Surrogate-model predictions:

interface of NaSbO$_{3}$ with YInO$_{3}$ on a (001) LSAT substrate; an ML model of a dielectric-dependent hybrid + spin-orbit coupling (remark: this method failed a lab check); hole barrier from the first layer into the second -1.14 eV
interface of Ca$_{0.5}$Pb$_{0.5}$TiO$_{3}$ with Ba$_{0.5}$Sr$_{0.5}$Zr$_{0.25}$Ti$_{0.75}$O$_{3}$ on a (001) SrTiO$_{3}$ substrate; an ML model of a dielectric-dependent hybrid + spin-orbit coupling (remark: this method failed a lab check); hole barrier from the first layer into the second 1.35 eV
interface of KTa$_{0.5}$Nb$_{0.5}$O$_{3}$ with K$_{0.5}$Ag$_{0.5}$SbO$_{3}$ on a (001) SrTiO$_{3}$ substrate; an ML model of a dielectric-dependent hybrid + spin-orbit coupling (remark: this method failed a lab check); hole barrier from the first layer into the second -0.63 eV
interface of Sr$_{0.5}$Pb$_{0.5}$TiO$_{3}$ with NaTaO$_{3}$ on a (001) Ca$_{0.5}$Pb$_{0.5}$Zr$_{0.5}$Ge$_{0.5}$O$_{3}$ substrate; an ML model of a dielectric-dependent hybrid + spin-orbit coupling (remark: this method failed a lab check); hole barrier from the first layer into the second 1.25 eV